Estimates for ideal, clean interfaces

With ML-estimated r2SCAN+rVV10, we obtain for ThN(100) (Fm-3m) on top of Rb2PtCl6(100) (Fm-3m) (remark: this method failed a lab check: work of separation) a work of separation per unit area of 0.67 J/m^2.
Calculations on Fm-3m Cu (111) on Fm-3m Xe (110) with ML-estimated r2SCAN+rVV10 (remark: this method failed a lab check: work of separation) yield a work of separation per unit area of 0.24 J/m^2.
With ML-estimated r2SCAN+rVV10, we obtain for Pm-3m ScPt (110) on R-3m Bi<sub>2</sub>Se<sub>3</sub> (0001) (remark: this method failed a lab check: work of separation) a work of separation per unit area of 1.2 J/m^2.
Calculations on P6<sub>3</sub>/mmc Co (10-10) on P6<sub>3</sub>/mcm Ti<sub>5</sub>Si<sub>3</sub> (10-11) with ML-estimated r2SCAN+rVV10 yield a work of separation per unit area of 4.45 J/m^2.
With ML-estimated r2SCAN+rVV10, we obtain for Pm-3m MgPd (100) on P4/nmm BiOF (001) (remark: this method failed a lab check: work of separation) a work of separation per unit area of 0.99 J/m^2.
Calculations on Fm-3m PtSn<sub>2</sub> (111) on P6/mmm VB<sub>2</sub> (10-11) with ML-estimated r2SCAN+rVV10 yield a work of separation per unit area of 1.52 J/m^2.
With ML-estimated r2SCAN+rVV10, we obtain for Im-3m W (110) on P-3m1 Ta<sub>2</sub>C (10-10) a work of separation per unit area of 6.56 J/m^2.
Calculations on I4<sub>1</sub>md NbP (101) on R-3m PtCoO<sub>2</sub> (01-12) with ML-estimated r2SCAN+rVV10 yield a work of separation per unit area of 2.93 J/m^2.
With ML-estimated r2SCAN+rVV10, we obtain for P6/mmm ScB2(0001) on Fd-3m ScNi2(111) a work of separation per unit area of 5.35 J/m^2.
Calculations on Pa-3 CuS2(100) on Fd-3m C(100) with ML-estimated r2SCAN+rVV10 (remark: this method failed a lab check: work of separation) yield a work of separation per unit area of 2.74 J/m^2.
Calculations on P2<sub>1</sub>/m HfTe<sub>3</sub> (001) on Fm-3m HfC (100) with ML-estimated r2SCAN+rVV10 yield a work of separation per unit area of 0.71 J/m^2.
Calculations on Im-3m K (100) on P4<sub>2</sub>/mnm Ti<sub>2</sub>N (110) with ML-estimated r2SCAN+rVV10 yield a work of separation per unit area of 0.88 J/m^2.
With ML-estimated r2SCAN+rVV10, we obtain for Pm-3m NiAl (110) on Fm-3m Ag (110) a work of separation per unit area of 2.51 J/m^2.
Calculations on Fddd TiGe<sub>2</sub> (010) on Fm-3m LaP (100) with ML-estimated r2SCAN+rVV10 (remark: this method failed a lab check: work of separation) yield a work of separation per unit area of 1.09 J/m^2.
With ML-estimated r2SCAN+rVV10, we obtain for Pnma FeB (110) on P4/mbm V<sub>3</sub>B<sub>2</sub> (110) a work of separation per unit area of 5.16 J/m^2.
Calculations on F-43m BeTe (110) on R-3m B<sub>6</sub>O (01-12) with ML-estimated r2SCAN+rVV10 yield a work of separation per unit area of 1.23 J/m^2.